A fitted model's guesses.

With ML-HSE06, we obtain for Ag2Se2O7 [P21/c, No. 14] an estimated E_gap of 2.39 eV.
With ML-r2SCAN+rVV10, we obtain for Hf0.44Al0.24Nb0.2Zr0.12O1.98 glass (remark: a learned potential made the glass) a per-atom formation energy of -3.42 eV/atom.
With ML-r²SCAN, we obtain for Sn-doped Mo at 650 K a Gibbs energy of GB segregation of -0.92 eV.
With ML-HSE06, we obtain for the (001) surface of AsO2 [P21] (from the bulk band edges) an ionization energy of 8.14 eV.